Machine-learning estimates for known or invented materials (not simulated directly).

ML-HSE06 gives the (001) surface of BaMn4InO7 (P21) (from the bulk band edges) an ionization potential of 5.06 eV.
ML-r2SCAN gives the (102) surface of La1 Na1 O4 Zr1 (P4/nmm) (from the bulk band edges) an ionization potential of 5.31 eV.